Ca3PCl3 [Pm-3m] / ML-r2SCAN+rVV10 / distance to the next conduction band: 0.00 eV